Machine-learning estimates, not calculations

Rh(001) on a BaO-terminated BaTiO₃(001) substrate was studied in ML-estimated r2SCAN+rVV10 (remark: this method failed a lab check: a work of adhesion's change between two substrates), where its interfacial cleavage energy equals 0.89 J m-2.

Within ML-estimated r2SCAN+rVV10, cubic Fe(110) grown on tetragonal ZnSiAs₂(101) (remark: this method failed a lab check: work of separation) is found to have a work of separation (WoS) of 1.99 J m-2.

Within ML-estimated r2SCAN+rVV10, orthorhombic Y₄C₅(110) grown on rhombohedral RbDyO₂(10-14) (remark: this method failed a lab check: work of separation) is found to have a work of separation (WoS) of 1.16 J m-2.

Within ML-estimated r2SCAN+rVV10, cubic YIr₂(110) grown on orthorhombic Pd₃Te₂(010) is found to have a work of separation (WoS) of 3.14 J m-2.

tetragonal MnIr(110) grown on tetragonal YSi₂(001) was studied in ML-estimated r2SCAN+rVV10, where its work of separation (WoS) equals 3.87 J m-2.

orthorhombic TiB(001) grown on orthorhombic CuSe₂(101) was studied in ML-estimated r2SCAN+rVV10, where its work of separation (WoS) equals 3.9 J m-2.

hexagonal NbN(10-11) grown on cubic PbTe(110) was studied in ML-estimated r2SCAN+rVV10 (remark: this method failed a lab check: work of separation), where its work of separation (WoS) equals 1.78 J m-2.

Ce(111) on a C54-type TiSi₂(001) substrate was studied in ML-estimated r2SCAN+rVV10 (remark: this method has passed no lab check, and failed one on pairs that react), where its interfacial cleavage energy equals 2.75 J m-2.

hexagonal Ru(10-11) grown on tetragonal SrWO₄(101) was studied in ML-estimated r2SCAN+rVV10 (remark: this method failed a lab check: work of separation), where its work of separation (WoS) equals 0.83 J m-2.

Within ML-estimated r2SCAN+rVV10, cubic NbN(100) grown on orthorhombic Mg₂SiO₄(100) (remark: this method failed a lab check: work of separation) is found to have a work of separation (WoS) of 1.3 J m-2.

orthorhombic V₃B₄(001) grown on cubic Mo₃Al₂C(100) was studied in ML-estimated r2SCAN+rVV10, where its work of separation (WoS) equals 5.6 J m-2.

Within ML-estimated r2SCAN+rVV10, orthorhombic BaPd(010) grown on cubic RuAl(110) is found to have a work of separation (WoS) of 1.61 J m-2.

cubic YB₆(111) grown on hexagonal Zr₂InN(0001) was studied in ML-estimated r2SCAN+rVV10, where its work of separation (WoS) equals 3.5 J m-2.

orthorhombic TaB(001) grown on cubic Rh(111) was studied in ML-estimated r2SCAN+rVV10, where its work of separation (WoS) equals 5.25 J m-2.

Within ML-estimated r2SCAN+rVV10, cubic AuZn(111) grown on monoclinic TiO(20-1) is found to have a work of separation (WoS) of 2.36 J m-2.

Pm-3m Pd3Sn(100) on Pm-3m TiIr3(100) was studied in ML-estimated r2SCAN+rVV10, where its work of separation (WoS) equals 5.66 J m-2.

Within ML-estimated r2SCAN+rVV10, Pnnm FeAs2(101) on Amm2 BaTiO3(100) is found to have a work of separation (WoS) of 1.23 J m-2.

Within ML-estimated r2SCAN+rVV10, orthorhombic Pd₇Se₄(010) grown on hexagonal Pt₂Ge(10-10) is found to have a work of separation (WoS) of 2.35 J m-2.

Within ML-estimated r2SCAN+rVV10, P63/mcm Hf5Ge3(10-10) on F-43m SiC(110) (remark: this method failed a lab check: work of separation) is found to have a work of separation (WoS) of 4.51 J m-2.

RuAl(110) on a SnO₂(110) substrate was studied in ML-estimated r2SCAN+rVV10 (remark: this method failed a lab check: a work of adhesion's change between two substrates), where its interfacial cleavage energy equals 2.32 J m-2.

Within ML-estimated r2SCAN+rVV10, P-31m Ta2N(0001) on P63mc GaN(10-10) (remark: this method failed a lab check: work of separation) is found to have a work of separation (WoS) of 4.12 J m-2.

Within ML-estimated r2SCAN+rVV10, monoclinic Ni₃Sn₄(100) grown on hexagonal Ti₃SiC₂(0001) is found to have a work of separation (WoS) of 3.83 J m-2.

Within ML-estimated r2SCAN+rVV10, Fm-3m NbN(100) on I4/mmm Hf3Te2(001) is found to have a work of separation (WoS) of 0.83 J m-2.

orthorhombic LaCrO₃(001) grown on tetragonal InGaP₂(112) [zincblende (110)] was studied in ML-estimated r2SCAN+rVV10, where its work of separation (WoS) equals 1.61 J m-2.